Estimated by a model fitted to DFT

When a complex of Hf substituting for O and a H interstitial in monoclinic HfO2 is calculated with ML-predicted HSE06, the complex binding energy, Hf_O(-1) + H_i(-1) → Hf_O–H_i(-2) is 0.77 eV. We ran estimated HSE06 on a F_O substitution next to interstitial copper in rutile GeO2 in P42/mnm (remark: shallow levels aren't counted) and found that its ε(+1/0) referenced to the valence band edge is 3.53 eV. When Re on Si's site next to interstitial Cu in α-quartz SiO2 is calculated with ML-predicted HSE06, the binding energy (positive if they attract) (Re_Si(0) + Cu_i(+1) → Re_Si–Cu_i(+1)) is 0.72 eV. When Ag on Mg's site next to La on Mg's site in MgO in Fm-3m is calculated with surrogate HSE06, the neutral binding energy is 4.76 eV. We ran surrogate HSE06 on F on S's site next to Re on Mo's site in bulk 2H-MoS2 and found that its neutral complex dissociation energy is 0.39 eV. We ran ML-estimated HSE06 on the La interstitial carrying total charge +3 in bixbyite Sc2O3 and found that its migration barrier is 2.27 eV. When Ti_int in the 0 charge state in wurtzite AlN is calculated with ML-estimated r2SCAN, the migration barrier is 1.87 eV. When Re in interstitial configuration with charge +2 in BAs in F-43m (zinc-blende) is calculated with ML-HSE06, the kinetic barrier to long-range diffusion is 2.49 eV. When the nearest-neighbour pair of an interstitial Si atom and Li at a site normally held by Si in beta-Si3N4 is calculated with estimated HSE06, the reaction energy gain for Li_Si(-1) + Si_i(+2) → Li_Si–Si_i(+1) is 4.79 eV. We ran ML-HSE06 on the nearest-neighbour configuration of substitutional Si on the Al site and Na at a site normally held by La in rhombohedral perovskite LaAlO3 (remark: shallow levels aren't counted) and found that its +2/+1 level, VBM-referenced is 0.06 eV. We ran ML-estimated HSE06 on the Bi_Si-Cr_i pair in diamond cubic Si in Fd-3m (remark: shallow levels aren't counted) and found that its ε(+2/+1) − E_V is 0.53 eV. When the +2 state of mobile interstitial Be in ZrSiO4 (zircon-type) is calculated with surrogate r2SCAN, the migration barrier is 0.38 eV. We ran surrogate HSE06 on Mn occupying one Zn site next to a single Br atom replacing O in crystalline InGaZnO4, with Ga and Zn ordered in rows and found that its defect-pair binding energy for Br_O(+1) + Mn_Zn(+2) → Br_O–Mn_Zn(+3) is -0.62 eV. When As on O's site next to interstitial Cu in tetragonal SrTiO3 is calculated with ML-HSE06 (remark: shallow levels aren't counted), the +6/+4 transition level relative to the CBM (downward) is 1.96 eV. We ran ML-predicted HSE06 on H substituting C and migrating via a C vacancy [-1] in 3C-SiC and found that its migration energy is 3.05 eV. We ran estimated HSE06 on a Sn_Ga substitution next to strontium on the gallium site in beta-Ga2O3 in C2/m (remark: shallow levels aren't counted) and found that its transition level above valence band (+1/0) is 0.62 eV. When substitutional barium on the zirconium sublattice paired with a Ti_Zr substitution in monoclinic ZrO2 is calculated with ML-estimated HSE06 (remark: shallow levels aren't counted), the ε(0/-2) − E_V is 1.75 eV. We ran ML-predicted r2SCAN on O atom at an interstitial site in the -2 charge state in wurtzite GaN and found that its activation energy for migration is 1.6 eV. We ran surrogate HSE06 on substitutional Ag on the Sn sublattice paired with a Ta_Sn substitution in tetragonal SnO (remark: shallow levels aren't counted) and found that its ε(+1/0) referenced to the valence band edge is 0.01 eV. When the C-on-Al substitution directly beside Si substituting for As in zinc-blende AlAs is calculated with estimated HSE06, the Fermi-level-dependent binding energy at the valence band's top is 1.04 eV. When an interstitial C atom and the Mg_Ti substitutional defect on neighbouring sites in rutile (TiO2) is calculated with ML-predicted HSE06 (remark: shallow levels aren't counted), the energy of the +2/0 transition above the valence band top is 2.35 eV. We ran ML-estimated r2SCAN on the Cr interstitial carrying total charge +3 in germanium and found that its migration barrier is 0.93 eV. We ran estimated HSE06 on substitutional Nb on the La sublattice beside Br on the O site in hexagonal La2O3 (remark: shallow levels aren't counted) and found that its ε(-1/-2) referenced to the valence band edge is 4.96 eV. We ran ML-estimated HSE06 on the nearest-neighbour configuration of substitutional Ag on the Cd site and the Be-on-Cd substitution in cubic CdTe and found that its energy lowering upon pairing, Ag_Cd(-1) + Be_Cd(0) → Ag_Cd–Be_Cd(-1) is 0.05 eV.